Machine-learning estimates, not calculations

Calculations on Sc2Si2O7(010) [C2/m] on top of Rb2TeCl6(111) [Fm-3m] with ML-estimated r²SCAN+rVV10 yield a work of separation of 0.64 J/m^2.
Calculations on Ti3AlN(100) [Pm-3m] on top of TiIr3(100) [Pm-3m] with ML-estimated r²SCAN+rVV10 yield a work of separation of 5.07 J/m^2.
Calculations on TaSe3(001) [P2_1/m] on top of Os(0001) [P6_3/mmc] with ML-estimated r²SCAN+rVV10 yield a work of separation of 2.02 J/m^2.
Calculations on PtTe2(0001) [P-3m1] on top of CdAs2O6(10-10) [P-31m] with ML-estimated r²SCAN+rVV10 (remark: this method failed a lab check: work of separation) yield a work of separation of 0.6 J/m^2.
Calculations on SrBi2O4(100) [C2/m] on top of KCl(100) [Fm-3m] with ML-estimated r²SCAN+rVV10 yield a work of separation of 0.25 J/m^2.
With ML-estimated r²SCAN+rVV10, we obtain for Pm-3n Cr3Si(111) on Pmc21 AlInN2(010) [wurtzite (10-10)] (remark: this method failed a lab check: work of separation) a work of separation of 3.8 J/m^2.
Calculations on Ti3AlC(100) [Pm-3m] on top of Nb3B2(100) [P4/mbm] with ML-estimated r²SCAN+rVV10 yield a work of separation of 4.52 J/m^2.
Calculations on Hf(10-11) [P6_3/mmc] on top of NbTe2(10-1) [C2/m] with ML-estimated r²SCAN+rVV10 yield a work of separation of 2.22 J/m^2.